Machine-learning estimates, not calculations

ThP(100) deposited on Mg(0001) was studied in ML-predicted r2SCAN+rVV10, where its work of separation equals 1.1 J/m2.
CoAl(110) deposited on ScB$_2$(10$\bar{1}$1) was studied in ML-predicted r2SCAN+rVV10, where its work of separation equals 3.6 J/m2.
Te(10$\bar{1}$0) deposited on MgTe$_2$O$_5$(110) was studied in ML-predicted r2SCAN+rVV10, where its work of separation equals 0.3 J/m2.
Within ML-predicted r2SCAN+rVV10, P63/mmc WS2(0001) on P-3m1 SrMg2Bi2(0001) is found to have a work of separation of 0.4 J/m2.
Within ML-predicted r2SCAN+rVV10, Ta$_5$B$_6$(010) deposited on HfB$_2$(10$\bar{1}$1) is found to have a work of separation of 5 J/m2.
Ni(111) on Pd$_2$Si(0001) (Fe2P type) was studied in ML-predicted r2SCAN+rVV10 (remark: this method has passed no lab check, and failed one on pairs that react), where its work of separation equals 3.5 J/m2.
Pnnm FeP2(010) on Pnma SrCaSn(001) was studied in ML-predicted r2SCAN+rVV10, where its work of separation equals 1.5 J/m2.
β-Co(111) deposited on TaGe$_2$(0001) was studied in ML-predicted r2SCAN+rVV10, where its work of separation equals 3.8 J/m2.
TiGe$_2$(001) deposited on tetragonal GeO$_2$(101) was studied in ML-predicted r2SCAN+rVV10 (remark: this method failed a lab check: work of separation), where its work of separation equals 2.2 J/m2.
Within ML-predicted r2SCAN+rVV10, tetragonal MoO$_2$(101) deposited on KHoS$_2$(10$\bar{1}$4) (remark: this method failed a lab check: work of separation) is found to have a work of separation of 1 J/m2.
Ni(111) deposited on SnNb$_2$O$_6$(100) was studied in ML-predicted r2SCAN+rVV10 (remark: this method failed a lab check: work of separation), where its work of separation equals 1.1 J/m2.
HoTl(111) deposited on Fe$_4$N(111) was studied in ML-predicted r2SCAN+rVV10, where its work of separation equals 3.3 J/m2.
LaRu$_2$(100) deposited on Zr$_5$Al$_3$C(10$\bar{1}$0) was studied in ML-predicted r2SCAN+rVV10, where its work of separation equals 3.5 J/m2.
Within ML-predicted r2SCAN+rVV10, CoB(110) deposited on IrGe(101) is found to have a work of separation of 3.6 J/m2.
La(111) on LaGaO$_3$(010) (orthorhombic perovskite type) was studied in ML-predicted r2SCAN+rVV10 (remark: this method failed a lab check: a work of adhesion's change between two substrates), where its work of separation equals 3.4 J/m2.
Li(110) on LaGaO3(100) (orthorhombic perovskite structure) was studied in ML-predicted r2SCAN+rVV10 (remark: this method failed a lab check: a work of adhesion's change between two substrates), where its work of separation equals 1.9 J/m2.
Y(0001) on LiCl(110) (rock salt type) was studied in ML-predicted r2SCAN+rVV10 (remark: this method failed a lab check: a work of adhesion's change between two substrates), where its work of separation equals 0.7 J/m2.
Within ML-predicted r2SCAN+rVV10, SrS(100) deposited on NiCl$_2$(0001) is found to have a work of separation of 0.3 J/m2.
Within ML-predicted r2SCAN+rVV10, Cu$_2$CdGeTe$_4$(001) deposited on PbS(100) is found to have a work of separation of 0.5 J/m2.
Within ML-predicted r2SCAN+rVV10, Sn(100) on YB-ended YB$_2$(11$\bar{2}$1) (aluminium diboride type) (remark: this method has passed no lab check, and failed one on pairs that react) is found to have a work of separation of 1.7 J/m2.
Pm-3m RbAu(110) on Pnma MoO3(100) was studied in ML-predicted r2SCAN+rVV10, where its work of separation equals 0.9 J/m2.
Within ML-predicted r2SCAN+rVV10, NbAs(001) deposited on Sr$_4$As$_2$O(001) (remark: this method failed a lab check: work of separation) is found to have a work of separation of 1.6 J/m2.
a film of rhombohedral RbHoS2(0001) on tetragonal K2PtCl4(001) was studied in ML-predicted r2SCAN+rVV10, where its work of separation equals 0.7 J/m2.
P42/mnm IrO2(100) on Pnma YScO3(100) was studied in ML-predicted r2SCAN+rVV10 (remark: this method failed a lab check: work of separation), where its work of separation equals 3 J/m2.
Within ML-predicted r2SCAN+rVV10, LuMg(100) deposited on LaCd(100) is found to have a work of separation of 2.1 J/m2.
Within ML-predicted r2SCAN+rVV10, FeAs$_2$(010) deposited on InF$_3$(01$\bar{1}$2) is found to have a work of separation of 1 J/m2.
I-42d AgAlS2(101) on R-3m SrCN2(01-12) was studied in ML-predicted r2SCAN+rVV10, where its work of separation equals 0.8 J/m2.
Within ML-predicted r2SCAN+rVV10, Pm-3m RbGeI3(100) on Pm-3m KMgH3(110) is found to have a work of separation of 0.6 J/m2.
Within ML-predicted r2SCAN+rVV10, Pd$_3$B(110) deposited on NiB(010) is found to have a work of separation of 3.4 J/m2.
Nb$_2$C(100) deposited on AlB$_2$(10$\bar{1}$2) was studied in ML-predicted r2SCAN+rVV10, where its work of separation equals 3.7 J/m2.
MgAl$_2$Se$_4$(0001) deposited on Sr$_3$Ti$_2$O$_7$(001) was studied in ML-predicted r2SCAN+rVV10, where its work of separation equals 0.3 J/m2.
V$_3$Si(110) deposited on Au(110) was studied in ML-predicted r2SCAN+rVV10, where its work of separation equals 4.2 J/m2.